Task: estimate the ML-r2SCAN with HSE06's shift result for amorphous Ge20Si61Ti19 (remark: a learned potential made the glass; this method failed a lab check).
Answer: estimated Tauc gap 1.63 eV

Q: What does ML-r2SCAN with HSE06's shift give for amorphous Sn14Ge86 (at.%) (remark: a learned potential made the glass; this method failed a lab check)?
A: The estimated Tauc gap is 0.29 eV.

Q: What does ML-r2SCAN with HSE06's shift give for amorphous Ta2O5–SiO2 (70.9 mol% Ta2O5, 29.1 mol% SiO2) (remark: a learned potential made the glass; this method failed a lab check)?
A: The estimated Tauc gap is 4.79 eV.

Q: What does ML-r2SCAN with HSE06's shift give for amorphous La2O3–Ta2O5–HfO2 (33.6 mol% La2O3, 30.3 mol% Ta2O5, 36.1 mol% HfO2) (remark: a learned potential made the glass; this method failed a lab check)?
A: The estimated Tauc gap is 5.10 eV.

Q: What does ML-r2SCAN with HSE06's shift give for amorphous Ta2O5–La2O3–Sc2O3–GeO2 (45.2 mol% Ta2O5, 26 mol% La2O3, 21.2 mol% Sc2O3, 7.7 mol% GeO2) (remark: a learned potential made the glass; this method failed a lab check)?
A: The estimated Tauc gap is 5.02 eV.

Task: estimate the ML-r2SCAN with HSE06's shift result for amorphous Pb42Hf40Se18 (remark: a learned potential made the glass; this method failed a lab check).
Answer: estimated Tauc gap 1.68 eV

Task: estimate the ML-r2SCAN with HSE06's shift result for amorphous La2O3–TeO2–HfO2 (46 mol% La2O3, 43.8 mol% TeO2, 10.2 mol% HfO2) (remark: a learned potential made the glass; this method failed a lab check).
Answer: estimated Tauc gap 3.87 eV

Q: What does ML-r2SCAN with HSE06's shift give for amorphous SiO2–La2O3 (68.4 mol% SiO2, 31.6 mol% La2O3) (remark: a learned potential made the glass; this method failed a lab check)?
A: The estimated Tauc gap is 6.28 eV.

Task: estimate the ML-r2SCAN with HSE06's shift result for amorphous Al2O3–Ta2O5–HfO2 (49.6 mol% Al2O3, 21.4 mol% Ta2O5, 29.1 mol% HfO2) (remark: a learned potential made the glass; this method failed a lab check).
Answer: estimated Tauc gap 5.02 eV

Task: estimate the ML-r2SCAN with HSE06's shift result for amorphous La59Pd41 oxide (remark: a learned potential made the glass; this method failed a lab check).
Answer: estimated Tauc gap 3.44 eV

Task: estimate the ML-r2SCAN with HSE06's shift result for amorphous Sb36Te33Se31 (at.%) (remark: a learned potential made the glass; this method failed a lab check).
Answer: estimated Tauc gap 0.89 eV

Q: What does ML-r2SCAN with HSE06's shift give for amorphous Ta2O5–TiO2–La2O3 (28.5 mol% Ta2O5, 54 mol% TiO2, 17.5 mol% La2O3) (remark: a learned potential made the glass; this method failed a lab check)?
A: The estimated Tauc gap is 4.39 eV.

Task: estimate the ML-r2SCAN with HSE06's shift result for amorphous Si0.95Zr0.05O0.8N0.8 (remark: a learned potential made the glass; this method failed a lab check).
Answer: estimated Tauc gap 4.05 eV

Task: estimate the ML-r2SCAN with HSE06's shift result for amorphous Ti42Nb32Si26 oxide (remark: a learned potential made the glass; this method failed a lab check).
Answer: estimated Tauc gap 4.26 eV

Q: What does ML-r2SCAN with HSE06's shift give for amorphous Sr64Zr36 oxide (remark: a learned potential made the glass; this method failed a lab check)?
A: The estimated Tauc gap is 4.90 eV.

Task: estimate the ML-r2SCAN with HSE06's shift result for amorphous Si0.76Ca0.24O1.03N0.49 (remark: a learned potential made the glass; this method failed a lab check).
Answer: estimated Tauc gap 5.45 eV

Q: What does ML-r2SCAN with HSE06's shift give for amorphous Si69B26Ni4Ta1 oxynitride with 48% N (remark: a learned potential made the glass; this method failed a lab check)?
A: The estimated Tauc gap is 4.48 eV.

Q: What does ML-r2SCAN with HSE06's shift give for amorphous SiO2–In2O3–ZrO2 (62.1 mol% SiO2, 13 mol% In2O3, 24.9 mol% ZrO2) (remark: a learned potential made the glass; this method failed a lab check)?
A: The estimated Tauc gap is 5.05 eV.

Q: What does ML-r2SCAN with HSE06's shift give for amorphous HfO2–PbO (90 mol% HfO2, 10 mol% PbO) (remark: a learned potential made the glass; this method failed a lab check)?
A: The estimated Tauc gap is 4.58 eV.

Task: estimate the ML-r2SCAN with HSE06's shift result for amorphous Ge11Te48Se41 (at.%) (remark: a learned potential made the glass; this method failed a lab check).
Answer: estimated Tauc gap 0.83 eV

Q: What does ML-r2SCAN with HSE06's shift give for amorphous Si0.77Mg0.12Ba0.11O0.47N0.87 (remark: a learned potential made the glass; this method failed a lab check)?
A: The estimated Tauc gap is 4.64 eV.

Task: estimate the ML-r2SCAN with HSE06's shift result for amorphous ZrO2–Y2O3–HfO2 (70.1 mol% ZrO2, 13 mol% Y2O3, 16.9 mol% HfO2) (remark: a learned potential made the glass; this method failed a lab check).
Answer: estimated Tauc gap 5.18 eV

Q: What does ML-r2SCAN with HSE06's shift give for amorphous Sc2O3–CaO–B2O3–TiO2 (46.1 mol% Sc2O3, 25 mol% CaO, 10.2 mol% B2O3, 18.8 mol% TiO2) (remark: a learned potential made the glass; this method failed a lab check)?
A: The estimated Tauc gap is 4.69 eV.

Task: estimate the ML-r2SCAN with HSE06's shift result for amorphous B0.61Si0.39O0.45N0.83 (remark: a learned potential made the glass; this method failed a lab check).
Answer: estimated Tauc gap 4.55 eV

Q: What does ML-r2SCAN with HSE06's shift give for amorphous Sb35Te21Se44 (remark: a learned potential made the glass; this method failed a lab check)?
A: The estimated Tauc gap is 1.02 eV.

Task: estimate the ML-r2SCAN with HSE06's shift result for amorphous Zr0.59Al0.41O1.31N0.33 (remark: a learned potential made the glass; this method failed a lab check).
Answer: estimated Tauc gap 3.90 eV

Q: What does ML-r2SCAN with HSE06's shift give for amorphous HfO2–Al2O3 (91.3 mol% HfO2, 8.7 mol% Al2O3) (remark: a learned potential made the glass; this method failed a lab check)?
A: The estimated Tauc gap is 5.54 eV.

Task: estimate the ML-r2SCAN with HSE06's shift result for amorphous Si0.78Ba0.09B0.09Al0.04O1.3N0.37 (remark: a learned potential made the glass; this method failed a lab check).
Answer: estimated Tauc gap 5.59 eV

Q: What does ML-r2SCAN with HSE06's shift give for amorphous Al0.89Ba0.11O1.22N0.15 (remark: a learned potential made the glass; this method failed a lab check)?
A: The estimated Tauc gap is 5.07 eV.

Task: estimate the ML-r2SCAN with HSE06's shift result for amorphous Cu13As50Te37 (at.%) (remark: a learned potential made the glass; this method failed a lab check).
Answer: estimated Tauc gap 0.68 eV

Task: estimate the ML-r2SCAN with HSE06's shift result for amorphous TiO2–Ta2O5–Nb2O5 (60.1 mol% TiO2, 26.6 mol% Ta2O5, 13.3 mol% Nb2O5) (remark: a learned potential made the glass; this method failed a lab check).
Answer: estimated Tauc gap 4.19 eV

Task: estimate the ML-r2SCAN with HSE06's shift result for amorphous MgO–La2O3–K2O (83 mol% MgO, 8.8 mol% La2O3, 8.2 mol% K2O) (remark: a learned potential made the glass; this method failed a lab check).
Answer: estimated Tauc gap 4.52 eV